Surrogate-model predictions

Ru5Si3 (010) grown on HfSe2 (0001) / surrogate r2SCAN+rVV10 (remark: this method failed a lab check: work of separation) / work of separation W_sep: 0.9 J m-2
TiC (100) grown on CaNb2O4 (100) / surrogate r2SCAN+rVV10 (remark: this method failed a lab check: work of separation) / work of separation W_sep: 1.6 J m-2
P3121 Te(10-10) on I41/amd ScVO4(100) / surrogate r2SCAN+rVV10 / work of separation W_sep: 0.3 J m-2
Sc-terminated aluminium diboride-type ScB2 (11−21)/Y (0001) interface / surrogate r2SCAN+rVV10 (remark: this method has passed no lab check, and failed one on pairs that react) / work of separation W_sep: 2.1 J m-2
PrB6 (111) grown on PtS (110) / surrogate r2SCAN+rVV10 (remark: this method failed a lab check: work of separation) / work of separation W_sep: 1.7 J m-2
P4132 Ta3Al2C(110) on P42/mnm Bi2MgO6(110) / surrogate r2SCAN+rVV10 (remark: this method failed a lab check: work of separation) / work of separation W_sep: 7.8 J m-2
Nb3B4 (001) grown on MgAg (111) / surrogate r2SCAN+rVV10 / work of separation W_sep: 2.8 J m-2
Pd4Se (110) grown on PtSi (101) / surrogate r2SCAN+rVV10 / work of separation W_sep: 3.7 J m-2
Mo2B (001) grown on LaCuO3 (01-12) / surrogate r2SCAN+rVV10 / work of separation W_sep: 6.9 J m-2
Cu (100) grown on TiGe2 (001) / surrogate r2SCAN+rVV10 / work of separation W_sep: 2.9 J m-2
CaAg (001) grown on Ag (111) / surrogate r2SCAN+rVV10 / work of separation W_sep: 1.8 J m-2
fcc Co (100) grown on Ta2C (0001) / surrogate r2SCAN+rVV10 / work of separation W_sep: 5.3 J m-2